Values estimated by a neural network.

Cl6LiRbTe in P312 | ML-DFT (r2SCAN) | ε_∞ (r2SCAN) 3.08
AlAsCsFO4 in C2/c | ML-hybrid DFT (HSE06) | electronic part of the relative permittivity (ε_el) 2.53
O5Sr3V in Imma | ML-HSE06, on the structure from r2SCAN+U | electronic contribution to the relative permittivity at the HSE06 level 3.86
As2CsF11 in I4/mcm | ML-hybrid DFT (HSE06) | electronic part of the relative permittivity (ε_el) 1.86
Al2P4SiZn in I-42m | ML-DFT (r2SCAN) | ε_∞ (r2SCAN) 8.3
cadmium hydroxychloride in P6_3mc | ML-DFT (r2SCAN) | ε_∞ (r2SCAN) 3.34
Ag2S4SiSn in Cm | ML-r2SCANh | electronic part of the relative permittivity (ε_el) 7.00
Ta2NbN5 in Cmcm | ML-hybrid DFT (HSE06) | electronic part of the relative permittivity (ε_el) 9.0
O15P5Sb in P2_1/m | ML-r2SCAN and r2SCAN+rVV10 | electronic part of the relative permittivity (ε_el) 2.61
CsRbTe5 in Cm | ML-r2SCAN and r2SCAN+rVV10 | electronic part of the relative permittivity (ε_el) 11.2
FO3STm in Pnma | ML-DFT (r2SCAN) | electronic part of the relative permittivity (ε_el) 2.74
O2PbSe2Ti in Pa-3 | ML-hybrid DFT (HSE06) | electronic part of the relative permittivity (ε_el) 9.8
C10H8N2O4S in P-1 | ML-DFT (r2SCAN) | ε_∞ (r2SCAN) 3.17
Ga2STe2 in Cc | ML-hybrid DFT (HSE06) | electronic part of the relative permittivity (ε_el) 7.55
Ag2GeS2Te in Imm2 | ML-DFT (r2SCAN) | electronic part of the relative permittivity (ε_el) 9.3
Mg3Ni3PdO8 in R-3m | ML-hybrid DFT (HSE06) | electronic part of the relative permittivity (ε_el) 4.27
BaCa2La6O12 in P-6 | ML-hybrid DFT (HSE06) | electronic part of the relative permittivity (ε_el) 3.95
Hf3N6W in Pcca | ML-DFT (r2SCAN) | ε_∞ (r2SCAN) 9.4
Cs4BiSbO5 in P-1 | ML-DFT (r2SCAN) | electronic part of the relative permittivity (ε_el) 3.34
K2PdCl6 in Fm-3m | ML-hybrid DFT (HSE06) | electronic part of the relative permittivity (ε_el) 3.52
BaO9Sc4Sr2 in P-1 | ML-DFT (r2SCAN) | ε_∞ (r2SCAN) 4.03
GeO5SrZr in P2_1/c | ML-hybrid DFT (HSE06) | electronic part of the relative permittivity (ε_el) 3.38
AgInZrSe4 in Imma | ML-DFT (r2SCAN) | electronic part of the relative permittivity (ε_el) 10.5
MnRaS3Sn in Pnma | ML-r2SCAN+rVV10 and HSE06 | electronic part of the relative permittivity (ε_el) 6.29